Formula & Symmetry & Method & Shear modulus [GPa] \\
\hline
Ge$_3$N$_6$W & P3m1 & ML-r²SCAN & 67 \\
HfV2Mo & Cmcm & ML-r²SCAN & 53 \\
InPSZn & R3m & ML-r2SCAN+rVV10 & 31.9 \\
Ni5Zn3 & P63/mcm & ML-r²SCAN & 66 \\
Cu$_2$Na$_4$S$_8$TaV & P$\bar{4}$m2 & ML-r²SCAN & 8.6 \\
Al$_2$Cu$_3$Rh$_2$ & C2/m & ML-r²SCAN & 59 \\
Tl3Al3Mo2O12 & I41cd & ML-r²SCAN & 29.0 \\
BiTi2O6 & P21212 & ML-r²SCAN & 72 \\
ScZr2Nb & P4/mmm & ML-r²SCAN & 28.0 \\
Br$_4$K$_6$ScSi & R$\bar{3}$m & ML-r2SCAN+D4 & 6.4 \\
Ba$_6$Na$_4$Rb$_2$Sr$_3$Te$_{12}$ & P4/mmm & ML-r2SCAN+rVV10 & 16.0 \\
Ba6Ag2Ga & Fmmm & ML-r²SCAN & 8.9 \\
Ca$_5$Fe$_2$P & P$\bar{3}$m1 & ML-r2SCAN+rVV10 & 13.5 \\
Pt$_3$SiZr$_2$ & Pmm2 & ML-r²SCAN & 71 \\
RuSSc & F$\bar{4}$3m & ML-r2SCAN+rVV10 & 44.3 \\
Cl$_6$KNaPa & P1 & ML-r2SCAN+rVV10 & 7.6 \\